Estimates, from a fitted model

For each compound: ML-estimated heat of formation [eV/at.]; ML-estimated shear modulus G [GPa]; ML-estimated thermal conductivity κ [W/mK]; ML-estimated Youngs modulus [GPa]; ML-estimated characteristic Debye temperature [kelvin]
Bi3NbO7 (space group P-1) | -1.78 46 0.94 110 293
Sr3N2 | -0.70 27 2.41 69 292
BeBi3Br11 | -0.80 6.5 0.395 17 117
Na4TlCd2Br9 | -1.39 8 0.428 21 149
Ru0.4Co0.6S1.96 | -0.56 67 7.3 170 449
Ag3Se2 | -0.11 14 0.384 38 161
AgMn2O4 | -1.59 36 2.79 90 342
Zn5Sb3 | -0.10 18 4.08 47 203
MoS2O9 | -1.50 13 2.92 32 279
La2Ir2S7 | -1.38 43 3.10 110 290
Tm6Ti2Te3C8 | -0.83 53 10.1 130 301
Sb2S5 | -0.21 13 1.70 31 207
MgCu | -0.10 32 195 80 341
YbZnBr5 | -1.62 7.7 0.89 21 133
RbAu2 | -0.28 18 34.2 48 146
HfAl2.21Zn0.79 | -0.43 78 40.7 190 414
KO10 | -0.23 7.7 1.34 20 242
Rb3Cd4Cl11 | -1.70 10 0.77 25 177
Mg0.94Sn0.06B2 | -0.23 120 84 270 979
K2CoN2O7 | -1.03 13 1.48 32 286
KBrO2F2 (space group Pca2_1) | -1.14 9 0.80 22 210
MoAs2PtO9 | -1.37 24 3.99 61 290
Sr3Y | 0.04 7.3 5.7 18 154
Ni10Sc7 | -0.51 46 22.6 130 363
RbAl3GeO7 | -2.94 44 2.91 110 491
H4Ti | -0.17 34 14.7 90 594
SrAl | -0.24 19 6.9 47 271
KC3 | 0.11 13 12.8 32 282
La2Te5 | -1.31 26 18.7 64 195
NaWO4 | -2.16 22 2.19 54 273
Cs3Nd4Lu5W2O21 | -3.24 57 1.23 150 339
GeClI | -0.57 10 0.97 25 149